Machine-learning estimates, not calculations

1. P6/mmm YGa2 (0001)/C2/c CaGa4O7 (110): estimated r2SCAN+rVV10 (remark: this method failed a lab check: work of separation) ideal work of separation 2.67 J/m^2
2. C2/c Ta6S (100)/C2/c LuNbO4 (010): estimated r2SCAN+rVV10 (remark: this method failed a lab check: work of separation) ideal work of separation 1.6 J/m^2
3. Pnma Ni3B (010)/Pm-3m NdHg (100): estimated r2SCAN+rVV10 ideal work of separation 3.74 J/m^2
4. Fm-3m Rh2P(100) on Pbam Ru5Si3(010): estimated r2SCAN+rVV10 ideal work of separation 4.54 J/m^2